formula, symmetry, theory, interband imaginary permittivity ε″ at 1.5 eV
Sr3Mn2Ag13Pd2, Cm, ML-r²SCAN, 18.3
Cr2MnGeC, "Cmcm, no. 63", ML-r²SCAN, 24.9
SrSc6Si4, "P21, no. 4", ML-r²SCAN, 18.7
Ta5Ir4Li, "P4/mmm, no. 123", ML-r²SCAN, 12.6
Hf6As2N, C2/m, ML-r²SCAN, 22.9
AuTiS2, "P-6m2, no. 187", ML-r²SCAN, 10.8
Hf8Sn2AsIr, "Aem2, no. 39", ML-r²SCAN, 25.7
V3W3Zn2, "R32, no. 155", ML-r²SCAN, 38.5
Sc2Pt3Si2, Pbam, ML-r²SCAN, 20.2
Y6V2Se3S, C2/m, ML-r²SCAN, 12.8
BaPdMg3, "Cmcm, no. 63", ML-r²SCAN, 17.9
Ba2Si5Pd3Pt6, "P4mm, no. 99", ML-r²SCAN, 20.7
Hf2NbNi9, "P4/mmm, no. 123", ML-r²SCAN, 35.3
Cu2Ga3Bi, "P-4m2, no. 115", ML-r²SCAN, 37.3
Ba3MgGe6PdPt4, I4/mmm, ML-r²SCAN, 18.4
RuZrGa2, "P4/mmm, no. 123", ML-r²SCAN, 20.6
Sr2Cu3AgAs4, "P-4m2, no. 115", ML-r²SCAN, 5.61
VNi2Bi, "P4/nmm, no. 129", ML-r²SCAN, 29.5
LaAlGa, "C2/m, no. 12", ML-r²SCAN, 26.7
Mg15Sn4Ga, "P4/mmm, no. 123", ML-r²SCAN, 32.7
Ca2Ga3Zn, "Pm-3m, no. 221", ML-r²SCAN, 29.4
Sc2NiGe2, P4/mbm, ML-r²SCAN, 19.7
Y3Hf2ZrSi2, "P4/mmm, no. 123", ML-r²SCAN, 24.4
Hf3Pd7Ni2, "R-3m, no. 166", ML-r²SCAN, 32.0
LaY2Fe9Co10, "I4/mmm, no. 139", ML-r²SCAN, 27.9
Fe6Co9Pt3Rh2, "P4/mmm, no. 123", ML-r²SCAN, 28.5
MgCu5Ga7, Imm2, ML-r²SCAN, 49.0
Ru5AlSb, P4/mmm, ML-r²SCAN, 42.8
Ca4HfZr7Sn4Pb2, "Pca21, no. 29", ML-r²SCAN, 21.5
Mg4Be3SiRh2, "P3m1, no. 156", ML-r²SCAN, 18.5
ScTeS2, "R-3m, no. 166", ML-r²SCAN, 4.68
BeZn6In3Fe2, "Pm, no. 6", ML-r²SCAN, 43.0